A machine-learned model estimated all of the following values to approximate the stated functional; they are not calculations or measurements. Some random noise has been added.

Going by estimated HSE06, the complex binding energy (sum of the two neutral formation energies minus that of the neutral pair) for In0.5Ga0.5As, with In and Ga in alternate (001) planes (the real alloy is mostly random) containing an extra Zr atom between lattice sites and S at a site normally held by As as nearest neighbours should be -0.09 eV.
As for substitutional C on the N site and Cl substituting for N on neighbouring sites in wurtzite AlN, the neutral binding energy (referenced to the two isolated neutral defects, positive if pairing is favoured) with estimated HSE06 comes out at 5.2 eV.
The table lists the estimated HSE06 neutral-pair binding energy (positive when the pair is more stable than its separate neutral parts) for Ag occupying one Mo site next to the Si-on-S substitution in MoS2 (P63/mmc) as 1.04 eV.
Question: For a single Ru atom replacing Cu adjacent to an empty Cu lattice site in Cu2O (Pn-3m), what is the pair binding strength (energy by which the neutral pair lies below its separate neutral constituents) in estimated HSE06? Answer: 2.12 eV.
For reference, the estimated HSE06 pairwise binding energy for a complex of the Cu-on-La substitution and the Re-on-La substitution at nearest-neighbour separation in La2O3 (P-3m1) (remark: all defects neutral) is 1.19 eV.
Question: For an extra Zr atom between lattice sites directly beside one P atom in place of a host Cd atom in zinc-blende CdTe, what is the pair stabilization energy (energy saved by combining two neutral defects into a neutral complex) in estimated HSE06? Answer: about 2.6 eV.
The estimated HSE06 value of the defect-pair binding energy (all species neutral, positive for attraction) for interstitial Nb in the first coordination shell of Bi on the O sublattice in cuprite Cu2O is about 1.3 eV.
